These calculated values have been blurred a little, so none is exact.

The (3+/1+) defect level above the top of the valence band obtained with approximate DFT-r2SCAN for the vacancy-H pair (V_O–H_i) in quartz-type GeO2 (remark: v_O–H_i(+3) may not be converged) is 1.1 eV.
Turning to a vacancy on the Zr sublattice (VZr) in zircon (ZrSiO4) (remark: v_Zr(-4) may not be converged), the approximate PBE0 (2-/4-) defect level above the top of the valence band amounts to 2.53 eV.
For reference, the approximate DFT-HSE06 (1+/0) defect level above the top of the valence band for the Mg-Y pair (MgHf–YHf) in ordered Hf0.5Zr0.5O2 (Pc, ordered arrangement of the alloy atoms) (remark: the host may rearrange around Mg_Hf–Y_Hf(+1); Mg_Hf–Y_Hf can rearrange into a lower defect) is about 0.32 eV.
The approximate DFT-HSE06 value of the (0/2-) defect level above the top of the valence band for the Al-Cl pair (AlZn–ClTe) in ZnTe (F-43m) (remark: the host may rearrange around Al_Zn–Cl_Te(0); Al_Zn–Cl_Te(-2) can rearrange into a lower defect; the host may rearrange around Al_Zn–Cl_Te(-2); Al_Zn–Cl_Te can rearrange into a lower defect) is 2.7 eV.
The (2+/1+) defect level above the top of the valence band that approximate DFT-HSE06 assigns to the As-N pair (As_Si–N_i) in 4H-SiC is 0.6 eV.
Turning to the Al-vacancy pair (AlSi–VSi) in diamond cubic Si (remark: at or just beyond a band edge in HSE06), the approximate DFT-HSE06 (2-/3-) defect level above the top of the valence band amounts to about 2.10 eV.
The approximate DFT-r2SCAN number for the (1+/0) defect level above the top of the valence band of the Mg-P pair (MgSi–PC) in 4H-SiC (P63mc) is about 0.0 eV.
The predicted (2-/3-) defect level above the top of the valence band for the Ta-N pair (Ta_Hf–N_i) in m-HfO2 (remark: Ta_Hf–N_i(-2) can rearrange into a lower defect; Ta_Hf–N_i can rearrange into a lower defect), using approximate PBE0, is 5.9 eV.
Q: What is the approximate DFT-HSE06 (1-/2-) defect level above the top of the valence band for the Hf-H pair (Hf_Y–H_i) in C-type Y2O3 (remark: at or just beyond a band edge in HSE06)? A: 5.9 eV.
Next is the C-Ga pair (CO–GaAl) in alpha-Al2O3, where approximate DFT-r2SCAN puts the (0/1-) defect level above the top of the valence band at about 3.0 eV.
